Properties predicted by machine learning for known or invented materials (not calculations)

When Nd3CuMgS7 [P63] is calculated with ML-r2SCAN, the mass-specific isochoric heat capacity at 298 K is 0.37 J/(g K).
When ZrPd6In5 [#71] is calculated with ML-r2SCAN, the density of states at the Fermi level is 0.34 per eV per atom.
We ran ML-r2SCAN+rVV10 on C28H16La4O2S2 [#2] and found that its crystal density is 2.6 g/cm3.
When Zn2Ge2As3P [#5] is calculated with ML-r2SCAN, the highest longitudinal piezoelectric coefficient g is 10 mV m/N.